# Learned estimates of DFT results

Calculations on non-crystalline silicon aluminum boron oxide (Si0.47Al0.46B0.07O1.735) with ML-r2SCAN+rVV10 (remark: a learned potential made the glass) yield a density ρ of 2.51 g/cm3.
Calculations on non-crystalline phosphorus germanium silicon oxide (P0.52Ge0.31Si0.17O2.26) with ML-r2SCAN+rVV10 (remark: a learned potential made the glass) yield a density ρ of 2.92 g/cm3.
With ML-r2SCAN+rVV10, we obtain for non-crystalline Ga35.3La10O28.5N26.3 (remark: a learned potential made the glass) a density ρ of 5.65 g/cm3.
With ML-r2SCAN+rVV10, we obtain for amorphous In67Si28Mg5 oxide (remark: a learned potential made the glass) a density ρ of 5.50 g/cm3.
With ML-r2SCAN+rVV10, we obtain for non-crystalline silicon phosphorus boron oxide (Si0.4P0.37B0.23O2.07) (remark: a learned potential made the glass) a density ρ of 2.30 g/cm3.
With ML-r2SCAN+rVV10, we obtain for amorphous Sb44Ge15Se41 (remark: a learned potential made the glass) a density ρ of 5.36 g/cm3.
With ML-r2SCAN+rVV10, we obtain for non-crystalline silicon yttrium boron oxide (Si0.45Y0.28B0.27O1.725) (remark: a learned potential made the glass) a density ρ of 3.18 g/cm3.
Calculations on non-crystalline tantalum aluminum hafnium oxide (Ta0.38Al0.36Hf0.26O2.01) with ML-r2SCAN+rVV10 (remark: a learned potential made the glass) yield a density ρ of 6.97 g/cm3.
Calculations on non-crystalline Se-In-Te-Ge (21 at.% In, 19 at.% Te and 6 at.% Ge, balance Se) with ML-r2SCAN+rVV10 (remark: a learned potential made the glass) yield a density ρ of 5.24 g/cm3.
With ML-r2SCAN+rVV10, we obtain for non-crystalline aluminum silicon gallium oxide (Al0.61Si0.29Ga0.1O1.645) (remark: a learned potential made the glass) a density ρ of 3.07 g/cm3.
With ML-r2SCAN+rVV10, we obtain for non-crystalline As-S-Ga (37 at.% S and 17 at.% Ga, balance As) (remark: a learned potential made the glass) a density ρ of 3.92 g/cm3.
With ML-r2SCAN+rVV10, we obtain for amorphous Si90Sr10 oxide (remark: a learned potential made the glass) a density ρ of 2.49 g/cm3.